## La3Ir3Ti8 [I23]
ML-r²SCAN results
plasma frequency ωp: 1.8 eV

## Mn3PdSi [P212121]
ML-r²SCAN results
plasma frequency ωp: 1.8 eV

## ErSi₂Ni₁₄Ge₄ [Fm-3m]
ML-r²SCAN results
plasma frequency ωp: 2.7 eV

## SrMgAlPd₂ [I4/mcm]
ML-r²SCAN results
plasma frequency ωp: 5.3 eV

## La₃S₄Cu [I4/mcm]
ML-r²SCAN results
plasma frequency ωp: 1.5 eV

## AgAlO [P6₃/mmc]
ML-r²SCAN results
plasma frequency ωp: 4.3 eV

## Ba₂CaPb₂Sn₄ [C2/m]
ML-r²SCAN+rVV10 results
plasma frequency ωp: 2.8 eV

## Al4InGaNi2Ag5 [Pmmm]
ML-r²SCAN results
plasma frequency ωp: 6.0 eV